Machine-learning estimates, not calculations

Compound, Theory, Remark, Work of interfacial separation [J m-2]
Ni3Si(100) (Pm-3m) grown on BN(100) (F-43m), ML-estimated r²SCAN+rVV10, this method failed a lab check: work of separation, 3.9
LaRhO3(100) (Pnma) grown on ZnS(110) (F-43m), ML-estimated r²SCAN+rVV10, -, 1.5
HoHg(100) (Pm-3m) grown on YGa2(0001) (P6/mmm), ML-estimated r²SCAN+rVV10, -, 2.8
YSF(0001) (P6_3/mmc) grown on SrH2(100) (Pnma), ML-estimated r²SCAN+rVV10, -, 1.1
Au(110) (Fm-3m) grown on Cu2ZnSiTe4(110) (I-42m), ML-estimated r²SCAN+rVV10, this method failed a lab check: work of separation, 1.1
V3B2(100) (P4/mbm) grown on BiTaO4(010) (Pnna), ML-estimated r²SCAN+rVV10, this method failed a lab check: work of separation, 2.3
Pd3Sn(111) (Pm-3m) grown on Ti2InN(0001) (P6_3/mmc), ML-estimated r²SCAN+rVV10, -, 4.3
Ba2TiSi2O8(100) (P4bm) grown on AlInN2(010) (Pmc2_1) [wurtzite (10-10)], ML-estimated r²SCAN+rVV10, -, 1.1